Estimates for ideal, clean interfaces

cubic LiF (100) with a tetragonal Ta2B (101) overlayer by ML-predicted r2SCAN+rVV10 (remark: this method failed a lab check: work of separation) => work of separation 0.9 J/m²
rhombohedral BiI3 (01-12) with a trigonal SrZn2As2 (0001) overlayer by ML-predicted r2SCAN+rVV10 => work of separation 0.4 J/m²
Pm-3m FeNi3(110) on Im-3m V(110) by ML-predicted r2SCAN+rVV10 => work of separation 5.5 J/m²
Pm-3m ScPt3(111) on Fm-3m NiSi2(110) by ML-predicted r2SCAN+rVV10 => work of separation 3.4 J/m²